Calculated results with some random noise added

## monoclinic ZrO2 (space group P21/c), Hf on Zr's site next to a vacancy of Zr
approximate HSE06 results
remark: Hf_Zr–v_Zr can rearrange into a lower defect; v_Zr can rearrange into a lower defect
pairing energy (positive means attraction) for EF = Ev + Eg/2: -0.25 eV

## wurtzite beryllia (space group No. 186), interstitial tantalum (Ta_i) diffusion, q=+2, unpaired electrons: 1
approximate HSE06 results
2D migration barrier in the (0 0 1) plane: 1.69 eV

## tetragonal STO (space group No. 140), interstitial cobalt (Co_i) diffusion, q=+3, unpaired electrons: 2
approximate r2SCAN results
remark: If the spin changes on the way, to 4 unpaired electrons, the barrier in HSE06 could be as low as 1.76 eV
energy barrier for three-dimensional migration: 1.88 eV

## orthorhombic hafnia (space group No. 29), nitrogen on the oxygen site paired with strontium on the hafnium site
approximate HSE06 results
pairing energy (positive means attraction) for N_O⁻¹ + Sr_Hf⁻² ⇌ (N_O-Sr_Hf)⁻³: -0.4 eV